# Output of a DFT surrogate for known or invented materials

ML-r2SCAN+rVV10 run on AuIn15As16 (I-43m) finished: formation enthalpy = -0.3 eV/atom
ML-r2SCAN meta-GGA run on Ca2FeIr3O12 (R-3m) finished: formation enthalpy = -1.5 eV/atom
ML-r2SCAN meta-GGA run on SrCaMg2Sn2 (P-3m1) finished: formation enthalpy = -0.6 eV/atom
ML-r2SCAN meta-GGA run on Tl2MnAs2S5 (Cmce) finished: formation enthalpy = -0.5 eV/atom